La2Rh3In5 (Cmc21) by ML-DFT (r2SCAN) => heat of formation -0.69 eV atom⁻¹